# Machine-learning estimates for possibly hypothetical materials (not calculations)

PrNbRhGe2 [I-4m2] by ML-r2SCAN meta-GGA -> absorption of a small sphere in water (400 to 700 nm) 13 μm²/μm³